Machine-learning estimates for real and hypothetical materials (not first-principles results).

Calculations on LaTe2 (C2/m) (temp. 300 K) with ML-r2SCAN+rVV10 yield a phonon thermal conductivity (κ_ph) of 2.78 W/m·K. Calculations on LiBa4MnWTeO12 (R3m) with ML-r2SCAN+U yield a vibrational Helmholtz free energy at 50 K of 56.6 meV atom⁻¹.